Estimates for ideal, clean interfaces

Ce(001) on TaN(10−11) (ε-TaN structure) by ML-r2SCAN+rVV10 (remark: this method has passed no lab check, and failed one on pairs that react) -> interfacial cleavage energy 3.3 J/m^2
Pm-3m CsBr(110) on Pnnm In4Se3(010) by ML-r2SCAN+rVV10 -> work of separation (WoS) 0.2 J/m^2
RuAl2 (001) with a TlBiTe2 (01-12) overlayer by ML-r2SCAN+rVV10 -> work of separation (WoS) 1.4 J/m^2
I4/m Ti4O5(001) on P213 RuSi(100) by ML-r2SCAN+rVV10 (remark: this method failed a lab check: work of separation) -> work of separation (WoS) 2.9 J/m^2
Ag (100) with a TbHg (100) overlayer by ML-r2SCAN+rVV10 -> work of separation (WoS) 2.3 J/m^2
AgGaS2 (103) with a Sn (101) overlayer by ML-r2SCAN+rVV10 (remark: this method failed a lab check: work of separation) -> work of separation (WoS) 0.9 J/m^2
SrAgP (10-12) with a LiGa (111) overlayer by ML-r2SCAN+rVV10 (remark: this method failed a lab check: work of separation) -> work of separation (WoS) 1.1 J/m^2
Zn3P2 (001) with a MgO (100) overlayer by ML-r2SCAN+rVV10 -> work of separation (WoS) 0.5 J/m^2
Fm-3m Ir(111) on R-3m Bi2Se3(0001) by ML-r2SCAN+rVV10 (remark: this method failed a lab check: work of separation) -> work of separation (WoS) 1.2 J/m^2
P6/mmm VB2(10-12) on Pa-3 PdSb2(100) by ML-r2SCAN+rVV10 -> work of separation (WoS) 2.3 J/m^2
R-3m Sr3V2O8(01-15) on P4/nmm SnO(001) by ML-r2SCAN+rVV10 -> work of separation (WoS) 0.4 J/m^2
WC (10-10) with an YIr2 (111) overlayer by ML-r2SCAN+rVV10 -> work of separation (WoS) 4 J/m^2
Fm-3m Ag(100) on I-42d CuAlTe2(103) by ML-r2SCAN+rVV10 (remark: this method failed a lab check: work of separation) -> work of separation (WoS) 1.1 J/m^2
LaSn3 (111) with a TbZn (100) overlayer by ML-r2SCAN+rVV10 -> work of separation (WoS) 2 J/m^2
AlN (11-20) with an YbHg (100) overlayer by ML-r2SCAN+rVV10 (remark: this method failed a lab check: work of separation) -> work of separation (WoS) 2.1 J/m^2
V (110) with a Zr2Se (010) overlayer by ML-r2SCAN+rVV10 -> work of separation (WoS) 3.5 J/m^2
NbIr (101) with a Fe3Si (100) overlayer by ML-r2SCAN+rVV10 -> work of separation (WoS) 4.2 J/m^2
P6/mmm BaAg5(10-10) on I4/mmm Y2BiO2(103) by ML-r2SCAN+rVV10 -> work of separation (WoS) 1 J/m^2
TiN (100) with a BaMoO3 (100) overlayer by ML-r2SCAN+rVV10 -> work of separation (WoS) 1.9 J/m^2
FePt (100) with a β-W (100) overlayer by ML-r2SCAN+rVV10 -> work of separation (WoS) 5.6 J/m^2
Pm-3m ZrRh3(100) on P21/c TaON(111) by ML-r2SCAN+rVV10 (remark: this method failed a lab check: work of separation) -> work of separation (WoS) 2.6 J/m^2
ScNi2 (110) with a CrB (111) overlayer by ML-r2SCAN+rVV10 -> work of separation (WoS) 4.9 J/m^2
B6As (01-12) with a Tm (10-10) overlayer by ML-r2SCAN+rVV10 (remark: this method failed a lab check: work of separation) -> work of separation (WoS) 3.6 J/m^2
SnO2 (100) with a Rb2O (110) overlayer by ML-r2SCAN+rVV10 -> work of separation (WoS) 1 J/m^2